CaFe4GaGeSi2 in C2/c was studied in ML-r²SCAN, where its G equals 72 GPa. CCaCoNi2 in P4/mmm was studied in ML-r²SCAN, where its G equals 63 GPa.